Calculated results with some random noise added

Crystal	System	Method	Remark	Energy gain upon v_Si(-2) + F_i(-1) → v_Si–F_i(-3) [eV]
4H-SiC	V_Si-F_i complex	approximate HSE06	v_Si–F_i can rearrange into a lower defect; v_Si can rearrange into a lower defect	1.38